# Learned estimates of DFT results for materials that may not exist (not calculations)

ML-r²SCAN+rVV10 gives Ge<sub>0.88</sub>La<sub>0.08</sub>Y<sub>0.04</sub>O<sub>1.18</sub>N<sub>0.51</sub> glass (remark: a learned potential made the glass) an average bond length d<sub>avg</sub> of 1.96 Å.
ML-r²SCAN+rVV10 gives ZrBi2 (Fmmm) a cohesive energy including spin-orbit coupling of 3.7 eV atom⁻¹.
ML-r²SCAN shifted to the HSE06 gap gives AgSnCl<sub>6</sub> (P4<sub>2</sub>/m) an E<sub>onset</sub> (direct absorption, α = 10/μm) of 1.9 eV.
ML-r²SCAN+rVV10 and r²SCAN gives Ag<sub>2</sub>MgGeSe<sub>4</sub> (I-42m) a polaron binding energy for electrons of 7 meV.